1. AgTaO(SeO3)2 (Cmcm), (111) surface, from the bulk band edges: ML-HSE06 hybrid DFT ionization energy 6.5 eV
2. V3Se4(10-10) (P63mc, #186), from the bulk band edges: ML-r2SCAN meta-GGA ionization energy 5.2 eV
3. MgCd3S4(110) (Cmcm, #63), from the bulk band edges: ML-r²SCAN+rVV10 ionization energy 6.5 eV
4. Na3LuS3(10-1) (P21/c, #14), from the bulk band edges: ML-r2SCAN meta-GGA ionization energy 4.8 eV
5. AgCrSe2 (silver chromium diselenide) (P-4m2, #115), (112) surface plane, from the bulk band edges: ML-HSE06 hybrid DFT ionization energy 5.9 eV
6. C4H22Cl3O10Pr (P-1), (3-10) surface, from the bulk band edges: ML-HSE06 hybrid DFT (remark: 4f levels left out) ionization energy 7.6 eV
7. KW2SbO8(01-1) (P1, #1), from the bulk band edges: ML-HSE06 hybrid DFT ionization energy 7.7 eV
8. Y2S3 (diyttrium trisulfide) (P21/m, #11), (21-1) surface plane, from the bulk band edges: ML-r²SCAN+rVV10 ionization energy 6.2 eV
9. SrMg2As2(10-11) (P-3m1, #164), from the bulk band edges: ML-HSE06 hybrid DFT ionization energy 4.0 eV
10. Y2Sc2Zn6Si3O18(001) (P-1, #2), from the bulk band edges: ML-r²SCAN+U ionization energy 6.8 eV
11. C2H4O6As2Sn2 (P21/c), (010) surface, from the bulk band edges: ML-r²SCAN+rVV10 ionization energy 5.5 eV
12. BaLi2V2O7(110) (C2/c, #15), from the bulk band edges: ML-HSE06 hybrid DFT ionization energy 8.1 eV
13. Fe2InF9(01-11) (P-3m1, #164), from the bulk band edges: ML-r²SCAN+U ionization energy 10.9 eV
14. Er(SeO3)Cl(001) (Pnma, #62), from the bulk band edges: ML-HSE06 hybrid DFT (remark: 4f levels left out) ionization energy 8.5 eV
15. Cs2HgSnSe4(102) (P42/mcm, #132), from the bulk band edges: ML-HSE06 hybrid DFT ionization energy 5.1 eV
16. Sr15Li2Mg2As14(11-1) (C2/m, #12), from the bulk band edges: ML-HSE06 hybrid DFT ionization energy 3.3 eV
17. LaBr3 (lanthanum tribromide) (Cmcm, #63), (101) surface plane, from the bulk band edges: ML-HSE06 hybrid DFT ionization energy 7.6 eV
18. Ca2Nb2O7 (P21), (101) surface, from the bulk band edges: ML-r2SCAN meta-GGA ionization energy 6.9 eV
19. Cs6Rb2Zr3TiO12(0001) (P-62c, #190), from the bulk band edges: ML-r2SCAN meta-GGA ionization energy 2.7 eV
20. Ca4TiN4(12-1) (P-1, #2), from the bulk band edges: ML-r2SCAN meta-GGA ionization energy 2.6 eV
21. InPO4·H2O(001) (P-1, #2), from the bulk band edges: ML-r2SCAN meta-GGA ionization energy 7.9 eV
22. CdSb (Pbca), (111) surface, from the bulk band edges: ML-r2SCAN meta-GGA ionization energy 4.4 eV
23. Ca10Al2Zn2CuO16(001) (P-1, #2), from the bulk band edges: ML-HSE06 hybrid DFT ionization energy 5.2 eV
24. VSb2O6(10-12) (P-31m, #162), from the bulk band edges: ML-r²SCAN+U ionization energy 5.7 eV